Within ML-r²SCAN, the (10-14) facet of ZnCaS2 in R-3m, no. 166 is found to have an adsorption energy of CH3 by r2SCAN of 1.77 eV.
Within ML-RPBE, the (100) facet of AuRhP in P4/nmm, no. 129 is found to have an adsorption energy of H by RPBE of -0.11 eV.
Within ML-r²SCAN, the (111) facet of Rh3Ta3C in Fd-3m, no. 227 is found to have an adsorption energy of H by r2SCAN of -1.04 eV.
The (010) facet of OsTiS4 in Cmmm, no. 65 was studied in ML-RPBE, where its adsorption energy of C by RPBE equals 4.01 eV.
The (0001) facet of Sn3ScNa4Te8 in R-3m, no. 166 was studied in ML-BEEF-vdW, on RPBE's structures, where its adsorption energy of CO by BEEF-vdW equals -0.26 eV.
Within an ML model of the study of adsorption in HSE06+D4 (starting from r2SCAN's structures), the (20-1) facet of FeEr2Ge2 in C2/m, no. 12 is found to have an adsorption energy of OH by HSE06+D4 of -1.85 eV.
The (001) surface of NaNi5Ge3 in Cmcm was studied in ML-RPBE, where its adsorption energy of H by RPBE equals -0.56 eV.
The (11-20) surface of Pd2Ba3Se in P-3m1 was studied in ML-RPBE, where its adsorption energy of CO by RPBE equals -0.80 eV.